{"formula": "Y2Ga2Ca", "sg": "No. 127", "xc": "ML-DFT-r2SCAN", "spectral reflectance R(λ) at 650 nm [%]": 57.5}